Estimated by a model fitted to DFT

{"compound": "alpha-Al2O3", "system": "Fe_i-H_i complex", "method": "ML-estimated HSE06", "remark": "shallow levels aren't counted", "transition level above valence band (+3/+2) [eV]": 2.75}
{"compound": "monoclinic ZrO2", "system": "extra, interstitial beryllium atom beside silver on the zirconium site", "method": "surrogate HSE06", "remark": "shallow levels aren't counted", "-1/-3 thermodynamic level (from VBM) [eV]": 4.99}
{"compound": "diamond cubic Si", "system": "N on Si's site next to interstitial Fe", "method": "ML-predicted HSE06", "remark": "shallow levels aren't counted", "0/-1 level, VBM-referenced [eV]": 1.1}
{"compound": "wurtzite GaN", "system": "nearest-neighbour configuration of one Si atom in place of a host N atom and a single Zr atom replacing Ga", "method": "estimated HSE06", "remark": "shallow levels aren't counted", "transition level above valence band (+2/+1) [eV]": 0.69}